Approximate values from a learned model for materials that may not exist (not simulated directly)

ML-r2SCAN gives tetragonal YPdZnSi₂ (I4̄m2, tetragonal) a stiffness matrix element C33 of 223 GPa.
ML-r2SCAN gives tetragonal TbSiBi₂S₃ (P4/mmm, tetragonal) a Debye temperature from the first moment of the phonon density of states of 328 K.